Neural-network predictions for possibly hypothetical materials (not first-principles results):

| Compound | Symmetry | Functional | ΔE$_f$ [eV per atom] |
|---|---|---|---|
| Ti$_7$Ge | Pnma | ML-r²SCAN | -0.20 |
| NaPbTlSb$_2$S$_5$ | P-1 | ML-r²SCAN | -0.61 |
| AlCaMn$_4$ | Amm2 | ML-r²SCAN | -0.05 |
| PbCu2CdTe3S | Cm | ML-r²SCAN+rVV10 | -0.25 |
| Ag$_3$Na$_2$KP$_2$ | R-3m | ML-r²SCAN | -0.36 |
| RhAuIn3 | P3m1 | ML-r²SCAN | -0.36 |
| Mn$_9$Ag$_2$Zr | C2/m | ML-r²SCAN | 0.04 |
| Pt$_{12}$Ni$_{48}$Fe$_3$Hf | P4/mmm | ML-r²SCAN | -0.11 |